compound; theory; remark; energy of formation from the elements [eV/atom]
amorphous B58Ta38P4 at 2.475 g/cm³; ML-r²SCAN+rVV10; a learned potential made the glass; -0.21
amorphous Si0.61W0.39; ML-r²SCAN; a learned potential made the glass; 0.13